Surrogate-model predictions

Within ML-predicted r2SCAN+rVV10, C2/m Ni3Sn4(001) on P-4m2 AlInP2(001) [zincblende (100)] (remark: this method failed a lab check: work of separation) is found to have an ideal work of separation of 1.2 J m-2.

P63/mmc Sm(0001) on Pbcn V2C(111) was studied in ML-predicted r2SCAN+rVV10, where its ideal work of separation equals 3.29 J m-2.

Within ML-predicted r2SCAN+rVV10, a Cmcm yttrium monosilicide (001)/Fm-3m germanium telluride (111) stack (remark: this method failed a lab check: work of separation) is found to have an ideal work of separation of 1.5 J m-2.

Within ML-predicted r2SCAN+rVV10, a Fm-3m lanthanum bismuthide (100)/F-43m beryllium sulfide (110) stack (remark: this method failed a lab check: work of separation) is found to have an ideal work of separation of 0.37 J m-2.

I4/mmm TiAl3(112) on Cmcm Fe3Al2Si4(010) was studied in ML-predicted r2SCAN+rVV10, where its ideal work of separation equals 2.69 J m-2.

Within ML-predicted r2SCAN+rVV10, the thallium (0001)/palladium monosilicide (011) interface (remark: this method has passed no lab check, and failed one on pairs that react) is found to have an ideal work of separation of 1.4 J m-2.

a Fm-3m triiron silicide (100)/Pm-3m rubidium germanium iodide (100) stack was studied in ML-predicted r2SCAN+rVV10 (remark: this method failed a lab check: work of separation), where its ideal work of separation equals 1.28 J m-2.

Within ML-predicted r2SCAN+rVV10, P6222 NbSi2(0001) on Pm-3m VTc(111) is found to have an ideal work of separation of 4.54 J m-2.

Within ML-predicted r2SCAN+rVV10, a P-6m2 molybdenum monocarbide (10-10)/F-43m ScNiSb (110) stack (remark: this method failed a lab check: work of separation) is found to have an ideal work of separation of 3.1 J m-2.

Within ML-predicted r2SCAN+rVV10, P-6m2 MoC(10-10) on Pnma ZrGe(010) is found to have an ideal work of separation of 3.55 J m-2.

Within ML-predicted r2SCAN+rVV10, a Pm-3m ZrIr$_3$ (100)/I4/mcm rubidium azide (001) stack (remark: this method failed a lab check: work of separation) is found to have an ideal work of separation of 1.3 J m-2.

Within ML-predicted r2SCAN+rVV10, an I4/mmm tin(IV) fluoride (001)/Pbca palladium disulfide (001) stack is found to have an ideal work of separation of 0.26 J m-2.

an I4/mcm diiron boride (101)/P-3m1 SrZn$_2$As$_2$ (10-11) stack was studied in ML-predicted r2SCAN+rVV10 (remark: this method failed a lab check: work of separation), where its ideal work of separation equals 1.6 J m-2.

Within ML-predicted r2SCAN+rVV10, a P6$_3$/mmc neodymium (0001)/I4$_1$md tantalum arsenide (101) stack is found to have an ideal work of separation of 3.17 J m-2.

Within ML-predicted r2SCAN+rVV10, a Pnma IrGe (001)/Cmcm indium(I) bromide (010) stack (remark: this method failed a lab check: work of separation) is found to have an ideal work of separation of 0.98 J m-2.

an Imm2 Cu$_2$SnTe$_3$ (010)/P4mm lead titanate (100) stack was studied in ML-predicted r2SCAN+rVV10 (remark: this method failed a lab check: work of separation), where its ideal work of separation equals 0.37 J m-2.